For BaF$_9$Re: ML-estimated volume modulus ≈ 28.1 GPa